Neural-network predictions for materials that may not exist (not simulated directly)

Within ML-r2SCAN, GdB₂ in contact with BAs(110) is found to have a specific interfacial energy of 0.65 J m⁻².